Approximate values from a learned model for known or invented materials.

ML-r2SCAN run on La₃IrO (No. 62), neutral Ir vacancy (V(Ir)), Ir-rich finished: formation energy = 2.82 eV
ML-r2SCAN run on Si₃₄.₄Ti₁.₁O₅₁.₆N₁₂.₉ glass (remark: a learned potential made the glass) finished: estimated gap with tail states = 2.64 eV
ML-r2SCAN run on Si₃₀.₈La₅.₄O₅₁.₆N₁₂.₁ glass (remark: a learned potential made the glass) finished: estimated gap with tail states = 3.56 eV
ML-r²SCAN with hybrid band edges run on amorphous Ac₀.₈B₀.₂O₁.₅ gate dielectric on GaN (remark: a learned potential made the glass; this method failed a lab check) finished: electron barrier = 1.70 eV
ML-HSE06 run on gallium-germanium-tellurium glass (15 at.% Ga, 55 at.% Ge and 30 at.% Te) (remark: a learned potential made the glass) finished: estimated gap without tail states = 1.48 eV
ML-r²SCAN+rVV10 run on PaBiB₂O₇ (No. 12) finished: electron effective mass = 22.8 m_e
ML-HSE06 run on Ti2SiTe4 (P-1) finished: estimated band gap = 0.07 eV
ML-r2SCAN run on Al-Mg-Y-Hf-O glass (cation ratio Al:Mg:Y:Hf = 39:27:18:16) (remark: a learned potential made the glass) finished: static dielectric constant = 12.8
ML-r²SCAN+rVV10 run on amorphous Al56Si29Y15 oxide (remark: a learned potential made the glass) finished: formation energy = -3.23 eV/atom
ML-r2SCAN run on Pd host with Be solute at T = 800 K finished: free energy of segregation to grain boundaries = -0.52 eV
ML-r2SCAN run on BaInNbO₅(110) surface (No. 15) finished: surface energy = 0.82 J/m2
ML-r2SCAN run on W, dilute Ru impurity finished: heat of solution from its element = 0.86 eV